Values estimated by a neural network for real and hypothetical materials:

Li2MnGeO4 (Pmn21) / ML-r2SCAN / max. shear d coefficient 14.1 pC/N
Bi3NiInS7 (P63) / ML-r2SCAN and HSE06 / max. shear d coefficient 36 pC/N
Hf2Zr6Co3As8IrRh4 (P1) / ML-r2SCAN / max. shear d coefficient 3.36 pC/N
Mg6NbBi3P2O18 (No. 7) / ML-r2SCAN / max. shear d coefficient 13.9 pC/N